- MgCu2SiSe2S2 (Fmm2, #42), vacant S site: ML-r2SCAN with HSE06 band edges (remark: further charges may be stable) ε(0/-1) − Ev 1.86 eV
- mercury lead phosphide (HgPbP14) (Pnma, #62), Si incorporated on the P sublattice: ML-r2SCAN with HSE06 band edges (remark: further charges may be stable) ε(0/-1) − Ev 0.71 eV